Estimated by a model fitted to DFT

surrogate r2SCAN+rVV10 predicts that a CsCl-type SmRh(110)/L10 NbIr(101) junction has an ideal work of separation (W_sep) of 3.6 J m-2.
surrogate r2SCAN+rVV10 gives a fcc Al(110)/cubic PtSn2(110) junction an ideal work of separation (W_sep) of 1.54 J m-2.
surrogate r2SCAN+rVV10 predicts that a cubic MgPd(110)/hexagonal Y5Ge3(10-10) junction has an ideal work of separation (W_sep) of 2.37 J m-2.
surrogate r2SCAN+rVV10 gives a monoclinic NbSe3(001)/cubic Rb2PbCl6(100) junction (remark: this method failed a lab check: work of separation) an ideal work of separation (W_sep) of 0.24 J m-2.
surrogate r2SCAN+rVV10 predicts that R-3c LaAlO3(01-12) on P21/m HfSe3(001) has an ideal work of separation (W_sep) of 0.37 J m-2.
surrogate r2SCAN+rVV10 predicts that a L12 CuAu3(100)/pyrochlore Gd2Ti2O7(110) junction (remark: this method failed a lab check: work of separation) has an ideal work of separation (W_sep) of 0.87 J m-2.
surrogate r2SCAN+rVV10 gives P4/nmm LaOBr(001) on Pnma NdBO3(100) an ideal work of separation (W_sep) of 0.43 J m-2.
surrogate r2SCAN+rVV10 gives P-6m2 WC(11-20) on Cm ScAl3N4(010) [wurtzite (11-20)] (remark: this method failed a lab check: work of separation) an ideal work of separation (W_sep) of 2.76 J m-2.